Surrogate-model predictions

We ran ML-estimated HSE06 hybrid DFT on a pair made of interstitial K and an O self-interstitial in α-quartz SiO2 (remark: shallow levels aren't counted) and found that its acceptor level (0/-) above Ev is 3.25 eV.